Rough figures, taken from calculations and perturbed at random.

Note that the approximate r²SCAN energy relative to the main interface site (in place of Si, in the third atomic layer of Si) for Mg in place of Ge or Si at the interface of Si0.75Ge0.25 on Si(001) (1.69×10¹⁴ per cm²) (remark: the alloy is an ordered stand-in) is 0.22 eV.
In the approximate r²SCAN description of Mg substituting for Ge or Si at the Si0.75Ge0.25/Si(001) heterointerface (impurity sheet density 1.69×10¹⁴ cm⁻²) (remark: the alloy is an ordered stand-in), the energy relative to the main interface site (in place of Si, in the first atomic layer of Si) is 0.2 eV.
Within the approximate r²SCAN approximation, the energy relative to the main interface site (in place of Ge, in the interior of Ge) for an interstitial Br atom at the GaAs-on-Ge(110) interface (impurity sheet density 1.46×10¹⁴ cm⁻²) (remark: another sort of site lies lower) takes the value 0.27 eV.
When Si0.5Ge0.5 on Ge(001) with a substitutional Sb impurity (Ge or Si site) at the interface (impurity sheet density 1.55×10¹⁴ cm⁻²) (remark: the alloy is an ordered stand-in) is treated with approximate HSE06, the energy relative to the main interface site (in place of Ge, in the interior of Ge) is about 0.1 eV.
The table lists the approximate r²SCAN energy relative to the main interface site (in place of Ge, in the first atomic layer of Si0.5Ge0.5) for Tl substituting for Ge or Si at the Si0.5Ge0.5/Si(111) heterointerface (impurity sheet density 1.95×10¹⁴ cm⁻²) (remark: the alloy is an ordered stand-in) as about -0.02 eV.
